{"compound": "AsRuSb", "space_group": "Pmm2", "method": "ML-r2SCAN shifted to the HSE06 gap + spin-orbit coupling", "estimated absorption threshold measured from the band-gap energy [eV]": 0.459}
{"compound": "Ca3La4Sc3Zn2", "space_group": "I-4", "method": "ML-DFT (r2SCAN)", "minimum unscreened plasma energy over polarizations [eV]": 1.27}
{"compound": "Y3TeS", "space_group": "P21/m", "method": "ML-DFT (r2SCAN)", "density of states at the Fermi level [per eV per atom]": 0.511}
{"compound": "RhNbF6", "space_group": "P-1", "method": "ML-r2SCAN+U", "electron effective mass for density of states calculations [m_0]": 5.8}
{"compound": "BeP₂", "space_group": "P4₁2₁2", "method": "ML-DFT (r2SCAN)", "polaron mass for holes [m_0]": 0.55}
{"compound": "ZnO/InₓGa₁₋ₓN (x = 0.375) heterostructure, pseudomorphic on AlN(0001)", "method": "ML-HSE06 + spin-orbit coupling", "estimated energy gap of the first layer [eV]": 2.35}
{"compound": "Hg₀.₆₈₇₅Cd₀.₃₁₂₅S₀.₈₁₂₅Se₀.₁₈₇₅/AlP₁₋ₓSbₓ (x = 0.625) heterostructure, pseudomorphic on ZnSe₀.₉₃₇₅Te₀.₀₆₂₅(001)", "method": "ML-HSE06 + spin-orbit coupling", "estimated energy gap of the first layer [eV]": 0.64}
{"compound": "AlAu₁₁La", "space_group": "C2/m", "method": "ML-DFT (r2SCAN)", "lowest plasma frequency ω_p [eV]": 3.82}
{"compound": "BiLi₂Se₄Y", "space_group": "P4/mbm", "method": "ML-r2SCAN shifted to the HSE06 gap + spin-orbit coupling", "refractive index n (λ = 589 nm)": 3.97}
{"compound": "Fr2Rb4Hf9O3F36", "space_group": "R-3m", "method": "ML-r2SCAN + spin-orbit coupling", "conduction-band spin splitting Δ_c [meV]": 0.0}
{"compound": "LiRhSn₄", "space_group": "I4/mcm", "method": "ML-DFT (r2SCAN)", "single-crystal elastic constant C44 [GPa]": 46.0}
{"compound": "CrCuPt₆", "space_group": "P4/mmm", "method": "ML-DFT (r2SCAN)", "color coordinate L*": 86.5}
{"compound": "BaS₄Sc₂", "space_group": "P2₁/c", "method": "ML-r2SCAN + spin-orbit coupling", "conduction-band spin splitting Δ_c [meV]": 0.0}
{"compound": "Li₆NbS₈Ta", "space_group": "P4̄m2", "method": "ML-r2SCAN+rVV10 and r2SCAN", "single-crystal elastic constant C33 [GPa]": 34}
{"compound": "Ag₂Pd₉Zr", "space_group": "P4/mmm", "method": "ML-DFT (r2SCAN)", "intensity reflection coefficient at 550 nm [%]": 58.9}
{"compound": "Ba4FePt2O9", "space_group": "P321", "method": "ML-r2SCAN+U", "volume dependence of the magnetic moment, ∂ln m/∂ln V": 0.05}